Machine-learning estimates, not calculations

estimated r2SCAN+rVV10 run on Pm-3n W (111)/P6_3/mmc Ho (10-11) stack finished: work of separation = 4.08 J/m^2